intermetallic CaRhPdSn₂ in P4/nmm was studied in ML-DFT (r2SCAN), where its plasma frequency equals 4.34 eV.

Fe3 Ge1 Te2 in P6₃/mmc was studied in ML-r2SCAN+rVV10, where its plasma frequency equals 3.41 eV.

Co2 Gd4 Sb2 Te11 in Pnnm was studied in ML-DFT (r2SCAN), where its plasma frequency equals 1.65 eV.

intermetallic Nb₂PdPt₃ in Pmm2 was studied in ML-DFT (r2SCAN), where its plasma frequency equals 5.55 eV.

intermetallic Sr₃Pd₂Cu₃ in Cmcm was studied in ML-DFT (r2SCAN), where its plasma frequency equals 3.03 eV.

intermetallic Th₃Mn₂Mo₃Pd₄ in Pmm2 was studied in ML-DFT (r2SCAN), where its plasma frequency equals 2.31 eV.

Within ML-DFT (r2SCAN), intermetallic Sc₂RhNb in Pmma is found to have a plasma frequency of 3.84 eV.

Within ML-DFT (r2SCAN), intermetallic TaPd₃In in C2/c is found to have a plasma frequency of 3.31 eV.

Cs9 Ir2 Ni4 O6 Te4 in C2/m was studied in ML-DFT (r2SCAN), where its plasma frequency equals 0.76 eV.

Within ML-DFT (r2SCAN), Ba1 Co6 Cr12 La8 Mo2 in P4mm is found to have a plasma frequency of 1.85 eV.

Within ML-DFT (r2SCAN), intermetallic CrPd₁₄In in P4/mmm is found to have a plasma frequency of 4.25 eV.

Within ML-DFT (r2SCAN), Al3 Dy1 Ga1 Gd1 Ni2 in I-42d is found to have a plasma frequency of 3.29 eV.

Within ML-DFT (r2SCAN), Cu2 H1 In2 Si1 Zn2 in Cmmm is found to have a plasma frequency of 6.50 eV.

the ruthenium platinum selenide RuPt₂Se₆ in R3 was studied in ML-r2SCAN+rVV10, where its plasma frequency equals 0.93 eV.

Within ML-DFT (r2SCAN), the lanthanum platinum phosphide La₃Pt₄P₄ in Immm is found to have a plasma frequency of 2.72 eV.

Within ML-DFT (r2SCAN), intermetallic InZr₂Au in P4mm is found to have a plasma frequency of 4.25 eV.